Estimated by a model fitted to DFT

* HfRu (111)/antimony (0001) junction: ML-predicted r2SCAN+rVV10 ideal work of separation 3.04 J/m2
* lanthanum tristannide (111)/trititanium aluminide (0001) junction: ML-predicted r2SCAN+rVV10 ideal work of separation 2.68 J/m2